ML-r2SCAN meta-GGA gives tetragonal Ti5CoPd4 (#123) a bulk modulus B of 160 GPa.

ML-r²SCAN+U predicts that neutral v_O in orthorhombic Mg14FeAlO16 (#47) (O-rich) has a formation enthalpy of 6.27 eV.

ML-r²SCAN+rVV10 gives Ce(001) on AlPO4(10−12) (berlinite structure) (remark: this method failed a lab check) an interface separation energy of 1.26 J m-2.

ML-r²SCAN+rVV10 predicts that the YPO4(100)/Nb3B2(100) interface (remark: this method failed a lab check) has a work of separation per unit area of 1.69 J m-2.

ML-r2SCAN meta-GGA gives Ag alloyed with Ga (T = 400 K) a ΔG_seg at grain boundaries of -0.18 eV.

ML-r2SCAN meta-GGA predicts that monoclinic Pt3IrAg2 (#10) has a bare plasma frequency ωpl of 5.65 eV.

ML-r²SCAN+rVV10 gives the interchange of one Au atom and one Si atom in orthorhombic Au2SiS3 (#36) (charge: 0) a formation energy of a pair of neighbouring anti-site defects of 3.09 eV.

an ML model of a dielectric-dependent hybrid+SOC gives a SrSnO3/BiScO3 heterostructure on SrTiO3(001) (remark: this method failed a lab check) a valence band step from the second layer to the first layer of -1.67 eV.

ML-DD-r²SCANH with spin-orbit coupling predicts that Ba3Sc2Al8N12 (Pnma) has an estimated energy band gap of 3.91 eV.

ML-r²SCAN+U predicts that NaMnCrF6 (P321) has a bulk modulus B of 59 GPa.

ML-r²SCAN+rVV10 predicts that the RbCl(100)/NaBiO3(0001) interface (remark: this method failed a lab check) has a work of separation per unit area of 0.29 J m-2.

ML-r²SCAN+rVV10 with HSE06 band edges gives H_i in orthorhombic gallium(III) iodide (#62) (remark: further charges may be stable) an acceptor ionization energy (0/-) of 1.65 eV.